Compound & Space group & Method & Solar absorptance of an opaque sample [%] \\
\hline
Al$_2$Ag$_{12}$TePt & I4/mmm & ML-DFT-r2SCAN & 28 \\
BSr2O4 & Fd-3m & ML-r²SCAN+U & 80 \\
Li$_4$La$_3$Sb$_4$ & I4mm & ML-r²SCAN+rVV10 & 64 \\
Nb$_4$AlGa$_2$P & C222$_1$ & ML-DFT-r2SCAN & 45 \\
Sr$_3$CaMg & C2/m & ML-DFT-r2SCAN & 29 \\
ordered Zr$_{1.5}$Ti$_{1.5}$Au & Pmm2 & ML-DFT-r2SCAN & 37 \\
Mg3Pt2Cu & Cmmm & ML-DFT-r2SCAN & 23 \\
AgAu$_6$Si$_2$ & Amm2 & ML-DFT-r2SCAN & 34 \\
Sc$_2$Zn & Pnma & ML-DFT-r2SCAN & 44 \\
CaPd3Zn2 & Imm2 & ML-DFT-r2SCAN & 37 \\
ErPtGa & Pnma & ML-DFT-r2SCAN & 41 \\
YPtAuAl2 & P4/nmm & ML-DFT-r2SCAN & 34 \\
WNiB$_2$ & Pnma & ML-DFT-r2SCAN & 43 \\
Sc$_5$Ru$_4$Fe & P4/mmm & ML-DFT-r2SCAN & 42 \\
Al$_8$Zn$_5$In$_3$Cu$_{10}$Au$_3$ & Amm2 & ML-DFT-r2SCAN & 26 \\
Zr$_2$RhSi & P4/mmm & ML-DFT-r2SCAN & 39 \\
Pd$_5$Pt$_2$Cu$_5$ & C2/m & ML-DFT-r2SCAN & 31 \\
Na$_2$LaGaO & P4/mmm & ML-DFT-r2SCAN & 51 \\
Cu5Si10Pd2Rh3 & P21 & ML-DFT-r2SCAN & 47 \\
Ti$_2$B$_2$P$_5$Pt$_5$ & C2 & ML-DFT-r2SCAN & 50 \\
Ce$_7$Sm$_6$Ho$_7$ & Cmmm & ML-DFT-r2SCAN & 36 \\
ordered BaZn$_2$In$_{1.5}$Ga$_{0.5}$ & P4/mmm & ML-DFT-r2SCAN & 37 \\
Sr8NiPd2RuW2 & R3m & ML-DFT-r2SCAN & 49 \\
Ca3In29Ag15Sn10 & Imm2 & ML-DFT-r2SCAN & 22 \\
Ba4ScAl4MoRh16 & Cmmm & ML-DFT-r2SCAN & 38 \\
ZrTl$_5$P & Fmm2 & ML-DFT-r2SCAN & 35 \\
Y12MgNi6 & Im-3 & ML-DFT-r2SCAN & 42 \\
La$_2$Ni$_3$PtP$_4$ & Pc & ML-DFT-r2SCAN & 48 \\
Hf2TaMn8Nb5Ni & P4/mmm & ML-DFT-r2SCAN & 40 \\
Hf$_2$MnAl$_3$CoAgMo$_2$ & F-43m & ML-DFT-r2SCAN & 45 \\
LaWGe2 & Cmcm & ML-DFT-r2SCAN & 48 \\
Au$_4$Sc$_2$SnZn & Fmmm & ML-DFT-r2SCAN & 34 \\